Machine-learning estimates, not calculations

formula	space group	case	functional	remark	result
germanium	-	substitutional F on the Ge sublattice paired with Si substituting for Ge	surrogate HSE06	shallow levels aren't counted	transition level for +2/+1 relative to the VBM 0.09 eV
monoclinic HfO2	-	Lu occupying one Hf site next to substitutional C on the Hf site	surrogate HSE06	shallow levels aren't counted	-3/-5 thermodynamic level (from VBM) 5.27 eV
tetragonal rutile SnO2	-	Mg_Sn-Nb_Sn pair	ML-estimated HSE06	shallow levels aren't counted	transition level above valence band (+1/0) 0.51 eV
wurtzite GaN	-	Re_Ga substitution next to a Li_i interstitial	estimated HSE06	shallow levels aren't counted	thermodynamic charge transition level (+1/0) from the valence band 2.42 eV
monoclinic Ga2O3	-	Nb on the Ga sublattice and an interstitial H atom on neighbouring sites	ML-HSE06	shallow levels aren't counted	transition level above valence band (+3/+2) 2.5 eV
monoclinic ZrO2	-	C occupying one O site next to one Li atom in an interstitial position	ML-HSE06	shallow levels aren't counted	transition level above valence band (+1/-1) 2.73 eV
wurtzite AlN	P63mc	extra N atom between lattice sites as a nearest neighbour of the Li_Al substitutional defect	surrogate HSE06	shallow levels aren't counted	E(+2/+1) − E_VBM 0.89 eV
bixbyite In2O3	-	complex of Li replacing an In atom and Ta in place of one In atom	ML-HSE06	shallow levels aren't counted	+1/0 level relative to the VBM 0.6 eV
zinc-blende GaAs	F-43m	Re_Ga-Ti_Ga pair	surrogate HSE06	shallow levels aren't counted	ε(+1/0) − E_V 0.67 eV
tetragonal SrTiO3	I4/mcm	As_Ti substitutional defect in the first coordination shell of O occupying one Ti site	ML-HSE06	shallow levels aren't counted	transition level for +1/-1 relative to the VBM 2.8 eV
cuprite Cu2O	-	interstitial K in the first coordination shell of the Be interstitial	estimated HSE06	shallow levels aren't counted	transition level above valence band (+2/+1) 0.82 eV
wurtzite ZnO	-	N_O-S_O pair	ML-estimated HSE06	shallow levels aren't counted	ε(+1/0) above the valence band maximum 0.9 eV
alpha-Al2O3	R-3c	complex of a Li_Al substitution and tellurium at an oxygen site	ML-estimated HSE06	shallow levels aren't counted	transition level above valence band (+4/+3) 0.99 eV
A-La2O3	-	Ca on La's site next to S on O's site	ML-estimated HSE06	shallow levels aren't counted	+3/+1 level relative to the VBM 1.73 eV
beta-Si3N4	-	S on N's site next to a vacancy of Si	ML-predicted HSE06	shallow levels aren't counted	+2/+1 thermodynamic level (from VBM) 0.11 eV
BN	F-43m	Ge atom occupying a B site paired with an extra, interstitial B atom	surrogate HSE06	shallow levels aren't counted	-1/-2 ionization level above the VBM 5.67 eV